Machine-learning estimates, not calculations

## tetragonal CdSnP2 (101)/cubic ZnTe (110)
ML-r2SCAN+rVV10 results
work of separation W_sep: 0.63 J/m²